Machine-learning estimates, not calculations

Br_O + V_O complex, q = +3 in θ-Al2O3 was studied in ML-estimated HSE06, where its hopping barrier for long-range diffusion equals 2.39 eV. Vacancy-assisted Ni on Si sites (with V_Si) with charge +1 in 3C-SiC was studied in estimated r2SCAN, where its migration barrier equals 4.78 eV. Zr migration by the vacancy mechanism in Si [Fd-3m] (diamond-cubic, on Si's site, paired with a vacancy of Si, charge -2) was studied in surrogate r2SCAN, where its migration energy equals 2.25 eV. The +2 state of Fe in interstitial configuration in ZrO2 [P21/c] (monoclinic) was studied in ML-estimated r2SCAN, where its migration barrier equals 3.09 eV. Within estimated HSE06, Pd atom at an interstitial site, q = +1 in C [Fd-3m] (diamond-cubic) is found to have a migration barrier of 2.42 eV. Cu(i)(0) in BAs [F-43m] (zinc-blende) was studied in surrogate r2SCAN, where its activation energy for migration equals 0.94 eV. Sr_Y–V_Y pair with charge -4 in rhombohedral YOF was studied in surrogate r2SCAN, where its diffusion barrier equals 2.94 eV. Within estimated r2SCAN, Au(i) in charge state +3 in LaAlO3 (rhombohedral) is found to have a long-range migration barrier of 2.2 eV. Within surrogate r2SCAN, the Te_O–V_O complex [+2] in α-quartz SiO2 is found to have a long-range migration barrier of 4.03 eV. Within surrogate r2SCAN, nitrogen migration by the interstitial mechanism in CdTe [F-43m] (zinc-blende, charge +1) is found to have a rate-limiting migration barrier of 0.85 eV. Within ML-predicted r2SCAN, interstitial vanadium diffusion in Ga₂O₃ [C2/m, no. 12] (β-phase, 5+ charge state) is found to have a migration barrier of 1.14 eV. Mobile interstitial W [+1] in zinc-blende ZnS was studied in ML-HSE06, where its long-range migration barrier equals 1.1 eV.